formula  space group  case  theory  median lifetime (heat carriers) [ps]
Ni₃Nb₂Ge₂Se₈O₁₀  C2/c  at 300 K  ML-r2SCAN+U  11
Cs₃(C₁₂H₁₂)Cl  R3̄m  at 300 K  ML-r2SCAN  6